Estimates from a network trained on simulations for real and hypothetical materials (not first-principles results).

ML-r2SCAN+rVV10 run on GaScTe₃ [Pnma] finished: electron effective mass m* = 0.77 m_e
ML-r2SCAN run on H₄Na₂O₇Te₂ [P1̄] finished: estimated VBM–CBM gap = 4.22 eV
ML-r2SCAN+rVV10 with HSE06 band edges run on CaF₂(111) on a BaSnO₃(110) substrate, lattice match 2 finished: band offset VBM(CaF₂) − VBM(BaSnO₃) = -2.54 eV
ML-r2SCAN+rVV10 with HSE06 band edges run on single-layer PtS₂/Ru(101̄1) (remark: this method failed a lab check) finished: electron injection barrier = 1.42 eV
ML-r2SCAN run on LuInTe3 [R-3] finished: bulk elastic modulus = 39.4 GPa
ML-r2SCAN run on V2GaSn2 [Cmce], (131) surface finished: specific surface energy = 1.21 J/m²
ML-r2SCAN+rVV10 run on P63/mmc MoS2(0001) on Pm-3m ScF3(100) (remark: this method failed a lab check) finished: ideal work of separation = 0.18 J/m²
ML-r2SCAN with HSE06 band edges run on film of Ta₂Co on GaAs(100) (remark: this method failed a lab check) finished: electron injection barrier = 0.71 eV